Machine-learning estimates, not calculations

ML-predicted r²SCAN+rVV10 run on rhombohedral RbPrSe2 (10-11) grown on rhombohedral RbNdSe2 (10-11) finished: separation work = 0.94 J m⁻²